# A fitted model's guesses for possibly hypothetical materials (not simulated directly)

Compound & Symmetry & Case & Theory & Remark & Result \\
\hline
beta-wolfram & - & dilute Ga dopant & ML-DFT (r2SCAN) & - & impurity solution energy relative to its pure element 0.50 eV \\
BaMg2P2 (10-11) on a tetragonal barium titanate (100) substrate & - & - & ML-r2SCAN+rVV10 with HSE06 band edges & - & valence band offset (BaMg2P2 relative to BaTiO3) 2.74 eV \\
Zn11LiZr & C2/m & - & ML-DFT (r2SCAN) & - & G-modulus 65 GPa \\
Fm-3m Pt(111) on Fm-3m MgO(100) & - & - & ML-r2SCAN+rVV10 & this method failed a lab check & ideal work of separation (W_sep) 1.01 J m-2 \\